# ML estimates for real and hypothetical materials (not first-principles results)

When monoclinic Y7ScAs8S2O22 (Pc, monoclinic) is calculated with ML-r²SCAN+D4 (remark: without LO-TO splitting), the top optical phonon is 808 cm-1.